Estimates for ideal, clean interfaces

Q: What does estimated r2SCAN+rVV10 give for hexagonal TiB2(10-12)/hexagonal Li3P(10-10) (remark: this method failed a lab check: work of separation)?
A: The ideal work of separation (W_sep) is 1.76 J/m2.

Q: What does estimated r2SCAN+rVV10 give for F-43m NiMnSb(110) on Pm-3m LiTl(110)?
A: The ideal work of separation (W_sep) is 1.57 J/m2.

Q: What does estimated r2SCAN+rVV10 give for Pm-3m MgAg(100) on Pm-3m ScPt3(111)?
A: The ideal work of separation (W_sep) is 2.96 J/m2.

Task: estimate the estimated r2SCAN+rVV10 result for hexagonal Nb3Se4(10-10)/cubic BaSnO3(110) (remark: this method failed a lab check: work of separation).
Answer: ideal work of separation (W_sep) 1.57 J/m2

Q: What does estimated r2SCAN+rVV10 give for cubic NbC(100)/orthorhombic ZrGe2(010)?
A: The ideal work of separation (W_sep) is 2.04 J/m2.

Q: What does estimated r2SCAN+rVV10 give for Pm-3m YAg(110) on I4/mcm Hf2Si(101)?
A: The ideal work of separation (W_sep) is 2.56 J/m2.

Q: What does estimated r2SCAN+rVV10 give for F-43m ZnS(111)B on P-3m1 Mg3Sb2(0001)?
A: The ideal work of separation (W_sep) is 1.21 J/m2.

Task: estimate the estimated r2SCAN+rVV10 result for Fm-3m PbSe(100) on I4/mmm Ba2SnO4(001).
Answer: ideal work of separation (W_sep) 0.89 J/m2

Q: What does estimated r2SCAN+rVV10 give for TiSi2(001) [Fddd]/hexagonal Hf5Al3N(0001)?
A: The ideal work of separation (W_sep) is 3.41 J/m2.

Task: estimate the estimated r2SCAN+rVV10 result for MoSi2-type TaNi2(001)/tetragonal Zr3GeO8(001) (remark: this method failed a lab check: work of separation).
Answer: ideal work of separation (W_sep) 1.7 J/m2

Q: What does estimated r2SCAN+rVV10 give for orthorhombic PdGe(011)/orthorhombic PtGe(001)?
A: The ideal work of separation (W_sep) is 2.47 J/m2.

Task: estimate the estimated r2SCAN+rVV10 result for Fm-3m LaSe(100) on Fd-3m ZnAl2S4(100) (remark: this method failed a lab check: work of separation).
Answer: ideal work of separation (W_sep) 1.04 J/m2

Q: What does estimated r2SCAN+rVV10 give for P-3m1 TiTe2(0001) on Pnma Ca2Si(100) (remark: this method failed a lab check: work of separation)?
A: The ideal work of separation (W_sep) is 0.95 J/m2.

Q: What does estimated r2SCAN+rVV10 give for cubic Rb3AuO(110)/tetragonal TlInSe2(110)?
A: The ideal work of separation (W_sep) is 0.64 J/m2.

Task: estimate the estimated r2SCAN+rVV10 result for hexagonal PtSn(10-10)/tetragonal LaOCl(001) (remark: this method failed a lab check: work of separation).
Answer: ideal work of separation (W_sep) 0.28 J/m2

Q: What does estimated r2SCAN+rVV10 give for orthorhombic BaMgF4(010)/rhombohedral SrCN2(11-20)?
A: The ideal work of separation (W_sep) is 0.65 J/m2.

Task: estimate the estimated r2SCAN+rVV10 result for Pnma NiGe(001) on Fm-3m Li2S(111) (remark: this method failed a lab check: work of separation).
Answer: ideal work of separation (W_sep) 0.59 J/m2

Q: What does estimated r2SCAN+rVV10 give for cubic LaMg(110)/monoclinic ZrO2(110) (remark: this method failed a lab check: work of separation)?
A: The ideal work of separation (W_sep) is 1.53 J/m2.

Q: What does estimated r2SCAN+rVV10 give for hexagonal Ti(0001)/orthorhombic ZrGe2(021)?
A: The ideal work of separation (W_sep) is 3.73 J/m2.

Q: What does estimated r2SCAN+rVV10 give for orthorhombic FeAl6(100)/orthorhombic GdAlO3(100) (remark: this method failed a lab check: work of separation)?
A: The ideal work of separation (W_sep) is 1.41 J/m2.

Task: estimate the estimated r2SCAN+rVV10 result for fcc Pt(110)/tetragonal Ni2B(101).
Answer: ideal work of separation (W_sep) 4.68 J/m2

Task: estimate the estimated r2SCAN+rVV10 result for P6/mmm AlB2(0001) on I-42d CuInSe2(103) (remark: this method failed a lab check: work of separation).
Answer: ideal work of separation (W_sep) 1.25 J/m2

Task: estimate the estimated r2SCAN+rVV10 result for P42/mnm TaO2(100) on R-3c Ni3C(01-12).
Answer: ideal work of separation (W_sep) 1.74 J/m2

Task: estimate the estimated r2SCAN+rVV10 result for cubic Co2MnGa(110)/trigonal SiO2(01-11) (remark: this method failed a lab check: work of separation).
Answer: ideal work of separation (W_sep) 1.71 J/m2

Q: What does estimated r2SCAN+rVV10 give for trigonal SiO2(01-11)/orthorhombic KAuO2(001)?
A: The ideal work of separation (W_sep) is 0.79 J/m2.

Q: What does estimated r2SCAN+rVV10 give for tetragonal XeF2(101)/pyrite-type PtAs2(110)?
A: The ideal work of separation (W_sep) is 0.69 J/m2.

Task: estimate the estimated r2SCAN+rVV10 result for CsCl-type TmTl(111)/trigonal MgO2H2(0001) (remark: this method failed a lab check: work of separation).
Answer: ideal work of separation (W_sep) 1.02 J/m2

Q: What does estimated r2SCAN+rVV10 give for HfO2(001) [Pbca]/rock-salt NdN(100)?
A: The ideal work of separation (W_sep) is 1.89 J/m2.

Task: estimate the estimated r2SCAN+rVV10 result for cubic TiRu(100)/NaTl-type LiGa(111).
Answer: ideal work of separation (W_sep) 2.87 J/m2

Q: What does estimated r2SCAN+rVV10 give for CsCl-type PrCd(110)/monoclinic Pt3Si(10-1)?
A: The ideal work of separation (W_sep) is 3.41 J/m2.

Task: estimate the estimated r2SCAN+rVV10 result for the CaF2(110)/AgMg(110) interface (remark: this method failed a lab check: a work of adhesion's change between two substrates).
Answer: separation work 0.65 J/m2

Q: What does estimated r2SCAN+rVV10 give for C2/m ZnV2O6(10-1) on P42/ncm AuI(001)?
A: The ideal work of separation (W_sep) is 0.22 J/m2.